Surrogate-model predictions

compound	symmetry	system	method	result
3C-SiC	-	vacancy-assisted Re on C sites (with V_C), q = -2	estimated r2SCAN	activation energy for migration 4.16 eV
HfO2	Pca21	migration of interstitial Ru, polar orthorhombic, charge +4	ML-predicted r2SCAN	energy barrier for diffusion (excluding formation) 3.08 eV
zinc-blende ZnTe	-	diffusing B interstitials [+3]	surrogate HSE06	diffusion barrier 1.09 eV